# Machine-learning estimates for real and hypothetical materials

Formula & Space group & Case & Theory & Remark & Result \\
\hline
Eu3Mg3Ag3P4Se16 & P-1 & - & ML-PBEsol+U & - & electronic polarisability 85 Å³ per formula unit \\
Sr3Bi2Se6 & Cmcm & - & ML-r2SCAN+rVV10 and r2SCAN & - & total infrared intensity 3790 km/mol \\
monoclinic MgP3O9 & C2/c & - & ML-r²SCAN & - & Poisson ratio 0.22 \\
LaErPa2O8 & I-4 & - & ML-r2SCAN+rVV10 shifted to the HSE06 gap & - & refractive index at long wavelengths 2.1 \\
Na2CeTe3 & C2/m & - & ML-r2SCAN+rVV10 shifted to the HSE06 gap & - & refractive index at long wavelengths 2.9 \\
rhombohedral Ba3La4O9 & R3 & - & ML-r²SCAN & - & vibrational free energy (298 K) -12 meV/atom \\
orthorhombic FeAl3Si2(001) contact to half-Heusler TaRuSb(100) & - & - & ML-r2SCAN+rVV10 with HSE06 band edges & this method failed a lab check & hole barrier 0.9 eV \\
MgTa2Nb2S6 & P4/mmm & - & ML-r²SCAN & - & wavelength (dip in reflectance) 478 nm \\
Nb3SnGeW3 & Cmmm & - & ML-r²SCAN & - & cohesive energy 6.5 eV/atom \\
TaSnCo2 & R3 & - & ML-r²SCAN & - & elastic constant (C33) 280 GPa \\
monoclinic Ti8Se3N4 & C2/m & point defect V(N) (q = 0) & ML-r²SCAN & - & change of the net moment by a vacancy 0.01 μB \\
La2NiSn6 & C2/m & - & ML-r²SCAN & - & elastic constant (C13) 41 GPa \\
orthorhombic Mg6Be27Cd9Hg2Te36 & Pbam & - & ML-HSE06 & - & predicted least direct gap 1.7 eV \\
Pnma GdGaO3(001) on Pnnm CrB4(101) & - & - & ML-r2SCAN+rVV10 & - & shortest distance across 1.4 Å \\
LaMgGa2Al2 & P-3m1 & - & ML-r²SCAN & - & highest plasma frequency 5.4 eV \\
La3AgSnTe7 & P63 & - & ML-r2SCAN+rVV10 & - & vibrational free energy (1000 K) -532 meV/atom \\
C12H12Cl2CuS8O8 & C2/m & - & ML-r2SCAN+rVV10 & - & volume 13 Å³/atom \\
cubic HfZn2Ge2W & I-43m & - & ML-r²SCAN & - & states at Fermi level 0.37 per eV per atom \\
monoclinic ordered Ba0.75Ca0.25Te0.375Se0.25S0.375 & P21 & - & ML-r2SCAN+rVV10 shifted to the HSE06 gap & - & onset of direct absorption at 1 per μm 3.0 eV \\
monoclinic RbTlSeO4 & Pm & - & ML-r2SCAN+rVV10 shifted to the HSE06 gap & - & refractive index at long wavelengths 1.8 \\
tetragonal GaFe2Ni6 & I4/mmm & - & ML-r²SCAN & - & permittivity at 633 nm (ε1) -8 \\
orthorhombic Y3AlOsRu3O15 & Cmmm & - & ML-r²SCAN & - & cohesive energy with spin-orbit coupling 6.0 eV/atom \\
monoclinic PbNbTe6 (131) & C2/m & - & ML-r²SCAN & - & tensile surface stress averaged over directions 0.1 N/m \\
monoclinic Al2SiPt6Au3 & P2/m & - & ML-r²SCAN & - & unscreened plasma energy of free electrons 5.4 eV \\